Task: estimate the ML-r2SCAN with hybrid band edges result for Zn₀.₅Sc₀.₅O₀.₇₆N₀.₃₃ on GaN (remark: a learned potential made the glass; this method failed a lab check).
Answer: electron barrier 0.4 eV

Task: estimate the ML-HSE06 + spin-orbit coupling result for the interface of AlAsP (P fraction 0.3125) with HgZnS (Hg fraction 0.5), strained to GaAs (001) (remark: this method failed a lab check).
Answer: hole barrier from the first layer into the second 0.5 eV

Task: estimate the ML-r2SCAN+U result for CrV₃O₆ (space group P1).
Answer: shear modulus 90 GPa

Task: estimate the ML-HSE06 + spin-orbit coupling result for the interface of In₀.₃₇₅Ga₀.₆₂₅As₀.₈₁₂₅Sb₀.₁₈₇₅ with InAs, strained to In₀.₃₇₅Ga₀.₆₂₅As (001) (remark: this method failed a lab check).
Answer: hole barrier from the first layer into the second 0.1 eV